Rough figures, taken from calculations and perturbed at random

Compound & Space group & Case & Method & Remark & Result \\
\hline
wurtzite GaN & - & N vacancy paired with S occupying one N site at nearest-neighbour distance & approximate HSE06 & S_N–v_N(+4) may not be converged; at or just beyond a band edge in HSE06 & ε(+4/+2) referenced to the valence band edge -0.13 eV \\
HfO2 & Pca21 & Y_Hf bound to a nearest-neighbour Hf vacancy [-5], polar orthorhombic & approximate r2SCAN & The r2SCAN search in the smaller supercell gave a path whose top lies 0.7 eV above this path's highest saddle in that same cell; The guest and the vacancy have formal charges of one sign, so they may repel, and be kept together only by the definition & activation energy for migration (along [0 0 1]) 2.21 eV \\
β-Ga2O3 & - & S_O substitutional defect directly beside Cl at a site normally held by O & approximate HSE06 & - & transition level above valence band (+3/+1) 1.41 eV \\
α-Al2O3 & - & vacancy on the O sublattice immediately neighbouring one H atom in an interstitial position & approximate HSE06 & the atom fills the vacancy & pair binding energy at total charge +1 3.44 eV \\